A fitted model's guesses.

Calculations on MoGaLaO$_6$ in #139 with ML-r2SCAN yield an ε$_∞$ (r2SCAN) of 4.87.